formula; symmetry; method; remark; predicted band gap [eV]
Al₅Cr₂Co₂Rh; Cmc2₁, orthorhombic; ML-DFT (r2SCAN); -; 0.00
ZrMn₂GeC; Cmcm, orthorhombic; ML-DFT (r2SCAN); -; 0.00
Sr₃Cr₄O₉; C2/m, monoclinic; ML-DFT-PBEsol; -; 0.98
Cu₆SrYb₂Ga₆O₁₈; Pnnm, orthorhombic; ML-DFT (r2SCAN); -; 0.00
K₂Mn₇Ti₄O₂₀(OH)₂; P-1, triclinic; ML-r²SCAN+U; -; 1.41
Zn₂Rh₃O₈; R-3m, rhombohedral; ML-DFT (r2SCAN); -; 0.00
C12H12N2O7; P-1; ML-r²SCAN+rVV10; -; 2.62
ordered Ba₀.₅Ca₀.₅Cd₂; P6/mmm, hexagonal; ML-DFT (r2SCAN); -; 0.00
Ba2LuPaO6; Pmmn; ML-DFT (r2SCAN); -; 3.47
HfTaSi; P-62m, hexagonal; ML-DFT (r2SCAN); -; 0.00
SrRhAs₂; Imm2, orthorhombic; ML-DFT (r2SCAN); -; 0.00
Hf4Sb3; C2/m; ML-DFT (r2SCAN); -; 0.00
Ca₄Zn₂Al₃Sb₃O₁₈; P1, triclinic; ML-DFT (r2SCAN); -; 3.43
LaIr₄Al; F-43m, cubic; ML-DFT (r2SCAN); -; 0.00
La7Lu3MgSn3C3; Cmmm; ML-DFT (r2SCAN); -; 0.00
Rh₂H₇CuNO₆P₂; P2₁/c, monoclinic; ML-r²SCAN+rVV10; -; 1.08
ordered In₀.₇₅Al₀.₂₅P; P1, triclinic; ML-DFT (r2SCAN); -; 1.65
BaFe₄Sn₆; I-42m, tetragonal; ML-DFT (r2SCAN); -; 0.00
ZrCu2Al2; P4/nmm; ML-DFT (r2SCAN); -; 0.00
CsErSe2; R-3m; ML-r²SCAN+rVV10; 4f levels left out; 2.12
CaCoIn; P-62m, hexagonal; ML-DFT (r2SCAN); -; 0.00
Mn₅In₂Si₂; Cmce, orthorhombic; ML-DFT (r2SCAN); -; 0.00
Cs3TcBr6; C2/c; ML-r²SCAN+U+rVV10; -; 1.06
CaAcAlGeO₆; Pc, monoclinic; ML-DFT (r2SCAN); -; 4.40
Ca₃Y₃MgS₈; R-3m, rhombohedral; ML-DFT (r2SCAN); -; 0.00
RhAl₂; I4/mmm, tetragonal; ML-DFT (r2SCAN); -; 0.00
Y₂Zn₁₆Ga; R3m, rhombohedral; ML-DFT (r2SCAN); -; 0.00
ErVNi; I4₁/amd, tetragonal; ML-DFT (r2SCAN); 4f levels left out; 0.00
Ir₃Ga₂B; Pmm2, orthorhombic; ML-DFT (r2SCAN); -; 0.00
CrSb₁₁U₁₂O₄₈; P2₁/c, monoclinic; ML-r²SCAN+U; -; 1.25
CaFe2AgGe; P4/nmm; ML-DFT (r2SCAN); -; 0.00
NaZn₅F₁₂; Cmmm, orthorhombic; ML-DFT (r2SCAN); -; 0.00